Values estimated by a neural network (not first-principles results).

Calculations on Ta2HfC2 (space group P-3m1) with ML-r2SCAN yield a formation energy from the elements of -0.81 eV/atom.